Estimates, from a fitted model

# ML-estimated band gap [eV]; ML-estimated highest Raman-active frequency [cm⁻¹]
Zn₀.₉₃Cd₀.₀₇Te | 2.21 189
Cs₂WO₄.₁₅Cl₁.₈₅ | 4.42 1027
GaNaS₂ | 3.55 386
Sr2Os2O7 | 0.22 736
Ag₂Al₂Bi₂Cl₈Se₃ | 1.99 448
BaSe₂.₉₂S₀.₀₈ | 1.67 309
Hg₂Na₃P₅SiSn | 1.45 479
Cd₂Mo₃O₁₁S₂ | 3.24 979
EuMg₁.₉₄Ca₀.₀₆Bi₂ | 0.27 220
S₄SrY₂ | 3.04 326
Lu₀.₃₃Pr₀.₆₇VO₄ | 3.37 898
Bi₂Mo₀.₉₆W₀.₀₄O₆ | 2.53 915
CsO₅TiV | 2.50 978
As2Ba2Ni2O13S2 | 3.83 1126
TmPSe | 0.96 342
Cs₀.₁Kr₀.₉ (Fm-3m) | 10.21 145